Estimated by a model fitted to DFT

- Pnma CaZrO3(010) on I-4 ZnGa2Se4(100): ML-estimated r²SCAN+rVV10 work of separation 0.49 J/m²
- hexagonal AuSn (10-10) on tetragonal Pb2ZrTiO6 (110) [perovskite (100)]: ML-estimated r²SCAN+rVV10 (remark: this method failed a lab check: work of separation) work of separation 0.69 J/m²
- Pm-3m NdCd(111) on P-3m1 MgI2(0001): ML-estimated r²SCAN+rVV10 (remark: this method failed a lab check: work of separation) work of separation 0.43 J/m²
- cubic LuMg (100) on orthorhombic Cu3Sn (001): ML-estimated r²SCAN+rVV10 work of separation 2.67 J/m²
- Cd (0001)/ZrC (110) interface: ML-estimated r²SCAN+rVV10 (remark: this method has passed no lab check, and failed one on pairs that react) work of separation 2.32 J/m²
- face-centered cubic Th (100) on orthorhombic Rb2Se3 (010): ML-estimated r²SCAN+rVV10 (remark: this method failed a lab check: work of separation) work of separation 2.13 J/m²
- orthorhombic Ru2Si (001) on cubic NdSe (100): ML-estimated r²SCAN+rVV10 work of separation 2.34 J/m²
- orthorhombic Pd3S (001) on cubic NaF (100): ML-estimated r²SCAN+rVV10 (remark: this method failed a lab check: work of separation) work of separation 0.46 J/m²
- cubic MgAu (100) on cubic ScB12 (100): ML-estimated r²SCAN+rVV10 work of separation 2.4 J/m²
- tetragonal Ti4O5 (001) on L12 Ni3Si (100): ML-estimated r²SCAN+rVV10 work of separation 3.19 J/m²
- orthorhombic PdGe (101) on cubic NiMnSb (111): ML-estimated r²SCAN+rVV10 work of separation 2.88 J/m²
- rhombohedral Sb (0001) on hexagonal TiB2 (10-11): ML-estimated r²SCAN+rVV10 work of separation 1.1 J/m²
- CrB-type TaB (010) on orthorhombic LaRh (010): ML-estimated r²SCAN+rVV10 work of separation 3.13 J/m²
- Pmmn RuB2(001) on P-3m1 Ti2O(01-11): ML-estimated r²SCAN+rVV10 work of separation 4.22 J/m²
- tetragonal RbAlF4 (100) on hexagonal ZnO (10-10): ML-estimated r²SCAN+rVV10 work of separation 0.83 J/m²
- TiAl (101)/Ta2O5 (100) interface: ML-estimated r²SCAN+rVV10 (remark: this method failed a lab check: a work of adhesion's change between two substrates) work of separation 1.73 J/m²
- cubic YMg (100) on skutterudite IrAs3 (100): ML-estimated r²SCAN+rVV10 (remark: this method failed a lab check: work of separation) work of separation 3.73 J/m²
- rhombohedral MgPSe3 (0001) on hexagonal GaN (0001)B: ML-estimated r²SCAN+rVV10 work of separation 0.61 J/m²
- cubic TiN (100) on ε-Ni3N (0001): ML-estimated r²SCAN+rVV10 work of separation 2.69 J/m²
- monoclinic CuAl (001) on body-centered cubic Na (111): ML-estimated r²SCAN+rVV10 work of separation 1.43 J/m²
- C49 ZrSi2 (010) on rhombohedral Al2O3 (01-12): ML-estimated r²SCAN+rVV10 (remark: this method failed a lab check: work of separation) work of separation 1.44 J/m²
- Ru(0001) on Ti-ended Ti2SnC(0001) (211 MAX structure): ML-estimated r²SCAN+rVV10 (remark: this method has passed no lab check, and failed one on pairs that react) work of separation 5.59 J/m²
- cubic LaNi2 (100) on tetragonal CaMoO4 (001): ML-estimated r²SCAN+rVV10 (remark: this method failed a lab check: work of separation) work of separation 1.61 J/m²
- tetragonal ZrS (001) on hexagonal Co (10-11): ML-estimated r²SCAN+rVV10 work of separation 1.92 J/m²
- hexagonal Co (10-10) on cubic RuAl (100): ML-estimated r²SCAN+rVV10 work of separation 4.41 J/m²
- tetragonal NbPd3 (101) on hexagonal Si3N4 (10-10): ML-estimated r²SCAN+rVV10 (remark: this method failed a lab check: work of separation) work of separation 3.5 J/m²
- tetragonal AlGaAs2 (001) [zincblende (100)] on tetragonal SrWO4 (001): ML-estimated r²SCAN+rVV10 work of separation 0.76 J/m²
- hexagonal close-packed Lu (10-11) on hexagonal Hf2S (0001): ML-estimated r²SCAN+rVV10 work of separation 3.51 J/m²
- Fd-3m HfMo2(100) on Fd-3m LuRh2(100): ML-estimated r²SCAN+rVV10 work of separation 5.98 J/m²
- 413 MAX phase AlTi4N3 (0001) on tetragonal RbAlF4 (100): ML-estimated r²SCAN+rVV10 (remark: this method failed a lab check: work of separation) work of separation 0.65 J/m²
- R-3m Ba3As2O8(0001) on R-3m RbTmO2(0001): ML-estimated r²SCAN+rVV10 work of separation 0.55 J/m²
- orthorhombic Cr3C2 (100) on hexagonal ScB2 (0001): ML-estimated r²SCAN+rVV10 work of separation 5.83 J/m²